Rough figures, taken from calculations and perturbed at random.

For a system consisting of Be in place of Ge or Si at the interface of Si0.5Ge0.5 on Si(111) (1.95×10¹⁴ per cm²) (remark: the alloy is an ordered stand-in), the approximate r2SCAN segregation energy from bulk Si0.5Ge0.5 is 0.1 eV.
The short answer is that the approximate HSE06 metastable (2+/+) thermodynamic transition level below the conduction band edge for the S_O-Na_Zn associate in zinc oxide is about 1.33 eV.
Modelling the C_N-C_N associate in sinoite (disilicon dinitride oxide) with approximate HSE06, one finds that the metastable (+/0) thermodynamic transition level above the valence band edge is 0.05 eV.
In approximate r2SCAN, the average segregation energy per defect associated with Cu Σ5(210) GB (form II) + O_i (site 1) is -1.1 eV.
Approximate HSE06+SOC puts the conduction-band edge of the second layer above that of the first layer for a Zn0.375Cd0.625S0.6875Te0.3125/InP heterostructure, (110) orientation, at the in-plane lattice constant of InP (remark: this method failed a lab check: barrier for electrons) at -0.11 eV.
For the binding energy of the complex (neutral pair from neutral constituents, positive means attraction) of the Si_Zn-Na_Zn associate in zinc oxide (remark: a level of Na_Zn may be missing), approximate HSE06 yields 3.69 eV.
In approximate r2SCAN, the upper bound on the 3D migration barrier associated with diffusion of interstitial Pt in α-quartz silica (2+ charge state) is about 1.88 eV.
If approximate HSE06 is used for the Va_Al-Mg_Al associate in rhombohedral perovskite LAO (remark: the host may rearrange around Mg_Al–v_Al(+2)), the resulting metastable (2+/+) thermodynamic transition level above the valence band edge is about 0.24 eV.
With approximate r2SCAN, the migration energy in the (0 0 1) plane for N migration by the interstitial mechanism in WS2 (P63/mmc, bulk 2H, charge 0, unpaired electrons: 1) is about 2.37 eV.
With approximate HSE06, the (+/0) thermodynamic transition level above the valence band edge for the S_O-S_O associate in α-quartz silica (#154) is 2.09 eV.
The approximate HSE06 data give the binding energy of the complex (neutral pair from neutral constituents, positive means attraction) for the Ni_i-C_Si associate in silicon as about 0.36 eV.
At the approximate r2SCAN level, the activation energy for diffusion for vacancy-mediated Ga diffusion on the Cu sublattice in copper is 2.20 eV.
